Machine-learning estimates, not calculations

Within surrogate r²SCAN+rVV10, a film of LaSn₃ (110) on Pb (111) is found to have a work of separation of 1.06 J/m².
Al (001)/BN (110) (zinc blende structure) was studied in surrogate r²SCAN+rVV10 (remark: this method failed its lab check), where its work of separation equals 1.18 J/m².
Within surrogate r²SCAN+rVV10, a film of ferroelectric orthorhombic HfO₂ (210) on ZnSnF₆ (011̄2) is found to have a work of separation of 1.21 J/m².
P63/mmc K3P(0001) on P4mm BaTiO3(100) was studied in surrogate r²SCAN+rVV10, where its work of separation equals 0.81 J/m².
Within surrogate r²SCAN+rVV10, a film of V₃Sb (100) on Sc₃InN (100) is found to have a work of separation of 2.8 J/m².
Zn(0001) on La2SiO5(100) (X1 oxyorthosilicate structure) was studied in surrogate r²SCAN+rVV10 (remark: this method failed a lab check: a work of adhesion's change between two substrates), where its work of separation equals 0.77 J/m².
Within surrogate r²SCAN+rVV10, a film of Cu₆Sn₅ (100) on KMgH₃ (110) (remark: this method failed a lab check: work of separation) is found to have a work of separation of 0.86 J/m².
Within surrogate r²SCAN+rVV10, a film of Ca₂PI (101̄4) on MgSe₂ (110) is found to have a work of separation of 0.95 J/m².
Within surrogate r²SCAN+rVV10, Fm-3m HfC(100) on Pnna GeAsSe(001) (remark: this method failed a lab check: work of separation) is found to have a work of separation of 0.52 J/m².
Tl(0001) on SrMoO4(112) (scheelite structure) was studied in surrogate r²SCAN+rVV10 (remark: this method failed a lab check: a work of adhesion's change between two substrates), where its work of separation equals 0.47 J/m².
Pm-3n Mo3Si(100) on Pm-3m Ni3Si(100) was studied in surrogate r²SCAN+rVV10, where its work of separation equals 5.39 J/m².
Within surrogate r²SCAN+rVV10, a film of FeCo (110) on LaGaO₃ (001) (remark: this method failed a lab check: work of separation) is found to have a work of separation of 1.59 J/m².
a film of Ti₂GaN (0001) on Lu (101̄1) was studied in surrogate r²SCAN+rVV10, where its work of separation equals 3.32 J/m².
Within surrogate r²SCAN+rVV10, a film of Au (111) on Cu₂HgGeS₄ (110) (remark: this method failed a lab check: work of separation) is found to have a work of separation of 1 J/m².
Within surrogate r²SCAN+rVV10, Fm-3m Al(111) on P3221 SiO2(10-10) (remark: this method failed a lab check: work of separation) is found to have a work of separation of 2.41 J/m².
Within surrogate r²SCAN+rVV10, P4/mmm FePt(001) on Fd-3m LaMg2(100) is found to have a work of separation of 3.5 J/m².
Within surrogate r²SCAN+rVV10, a film of DyCl₃ (010) on hexagonal MoS₂ (0001) is found to have a work of separation of 0.19 J/m².
P63/mmc WS2(0001) on I41/amd ScVO4(101) was studied in surrogate r²SCAN+rVV10, where its work of separation equals 0.38 J/m².
Within surrogate r²SCAN+rVV10, a film of TaON (100) on La₂SiO₅ (100) is found to have a work of separation of 1.43 J/m².
a film of Nb₃Ge (100) on Ga₃PO₇ (112̄0) was studied in surrogate r²SCAN+rVV10 (remark: this method failed a lab check: work of separation), where its work of separation equals 3.11 J/m².
a film of TmAu (100) on LuRh₂ (100) was studied in surrogate r²SCAN+rVV10, where its work of separation equals 3.56 J/m².
Within surrogate r²SCAN+rVV10, a film of TbAs (100) on SiSe₂ (110) (remark: this method failed a lab check: work of separation) is found to have a work of separation of 0.31 J/m².
a film of Cr (110) on ZnTe (110) was studied in surrogate r²SCAN+rVV10 (remark: this method failed a lab check: work of separation), where its work of separation equals 1.78 J/m².
Within surrogate r²SCAN+rVV10, AgMg(110) on CaF2(110) (fluorite structure) (remark: this method failed a lab check: a work of adhesion's change between two substrates) is found to have a work of separation of 0.65 J/m².
Within surrogate r²SCAN+rVV10, F-43m AlSb(111)B on R-3m Bi2Te2Se(0001) is found to have a work of separation of 0.33 J/m².
Within surrogate r²SCAN+rVV10, a film of ZrTe₂ (0001) on rhombohedral GeTe (112̄0) (remark: this method failed a lab check: work of separation) is found to have a work of separation of 0.32 J/m².
Within surrogate r²SCAN+rVV10, Pmmn RuB2(001) on P-62m Pd2Si(10-10) is found to have a work of separation of 4.04 J/m².
a film of RhSi (110) on Sc₃InN (110) was studied in surrogate r²SCAN+rVV10, where its work of separation equals 3.06 J/m².
Within surrogate r²SCAN+rVV10, a film of YCuS₂ (001) on CuPN₂ (100) is found to have a work of separation of 0.94 J/m².
Within surrogate r²SCAN+rVV10, a film of CdBr₂ (0001) on Li₃N (101̄0) is found to have a work of separation of 0.34 J/m².
a film of Pd (111) on Na₃P (101̄0) was studied in surrogate r²SCAN+rVV10 (remark: this method failed a lab check: work of separation), where its work of separation equals 1.65 J/m².
Co (0001)/MgB-terminated MgB₂ (101̄4) (aluminium diboride type) was studied in surrogate r²SCAN+rVV10 (remark: this method has passed no lab check, and failed one on pairs that react), where its work of separation equals 3.16 J/m².